Estimates, from a fitted model

ML-estimated band gap [eV]
AlCu2Ga0.6In0.4S4: 2.55
MgBr1.75Cl0.25: 6.23
SrZrO1.58S1.42: 3.06
Mo0.69W0.31S1.35Se0.65: 1.82
In0.9Fe0.1As0.556Sb0.444: 0.44
CaAsBrO2: 4.04
EuAg2SnSe4: 1.53
SrCu2SiSe4: 2.44
CeMg3P3: 0.89
Rb4AlGe2Pb2Br15: 2.61
CoC2(ON)2 (C2/m): 3.90
GaH6IO4: 4.58
CaLa2Te5O14: 3.92
Cu1.5Ni0.5O (Pn-3m): 2.24
Mg0.6Mn0.4SiN2: 4.00
RbK4PbSe5Bi: 1.42
LiFeTe2O6: 2.62
K2Co3H8S4O16: 3.75
Dy3Al0.5Si0.8Ge0.2S7: 2.59
NaLiMgS2: 4.22
BaCsErSe3: 2.92
Ag2Cd0.1Hg0.9O4Sn: 1.93
Na6ZrGe2O9: 4.69
AsSbRh: 0.88
GaAgSn3Se8: 1.42
LaSeO3: 4.39
BN0.97O0.03: 5.93
Cd0.95Y0.05O: 2.76
Co3O8: 1.12
Sr0.1Zn0.9Se: 2.57
Tl3Te3As: 0.80
POCl (Pmmn): 4.97